These calculated values have been blurred a little, so none is exact

Li migration by the interstitial mechanism in HfO2 [P21/c] (monoclinic, charge +1) was studied in approximate r2SCAN, where its migration barrier (within the (1 0 0) plane) equals 0.6 eV.